To the reader: each result here is what a machine-learned model estimates the named functional would give, not a calculation or measurement. Some random noise has been added.

The ML-predicted r2SCAN+rVV10 value of the relaxed adhesion energy (work per area to split the interface, minimized over which surface keeps the impurity) for the Ir(111)/Al-terminated Ti3AlC2(0001) (312 MAX type) boundary decorated with H at 7.0 atoms per nm² (remark: this method has passed no lab check, and failed one on pairs that react) is 3.61 J/m^2.
Entry for the strontium–vacancy complex (Sr_Ti–V_O) in anatase (TiO2): ML-predicted HSE06 hybrid DFT binding energy Eb for neutral defects (isolated defects minus complex) = 5.3 eV.
With exchange and correlation described by ML-predicted HSE06 hybrid DFT, the binding energy of the added interstitial for the complex formed when Fe at an interstitial site joins a single Se4V defect in Si-I (remark: all defects neutral) is 0.99 eV.
We consider Te occupying one Si site at an interface site in the YGa6/SiGe(001) stack (remark: an idealized interface), for which the ML-predicted r2SCAN meta-GGA segregation energy (dopant energy at the best interface site minus that inside the semiconductor) is -1.0 eV.
Note on Zr-terminated ZrB2(0001) (aluminium diboride type) covered first with an amount of C equivalent to 1.29 ML and then with Sb(0001) (remark: this method has passed no lab check, and failed one on pairs that react): relaxed interfacial work of separation with ML-predicted r2SCAN+rVV10 is 0.8 J/m^2.
Our ML-predicted HSE06 hybrid DFT estimate of the binding energy (positive if they attract) (between neutral defects) for the complex formed by a vacant Si site and Sn replacing Si (Va_Si–Sn_Si) in sinoite (Si₂N₂O) is about 2.8 eV.
At the ML-predicted HSE06 hybrid DFT level, the E_bind for neutral defects (isolated defects minus complex) for Ru on Si's site next to interstitial C in diamond cubic Si (Fd-3m) is 1.6 eV.
The ML-predicted HSE06 hybrid DFT result for the pair dissociation energy (energy needed to split the neutral pair into isolated neutral defects) of single-layer WS2 containing an extra Zr atom on the monolayer and one Ag atom adsorbed on the sheet as nearest neighbours is 2.2 eV.
The ML-predicted HSE06 hybrid DFT functional places the binding energy (positive if they attract) (between neutral defects) for arsenic on a lattice site neighboring lanthanum on a lattice site in diamond cubic elemental silicon at 2.1 eV.
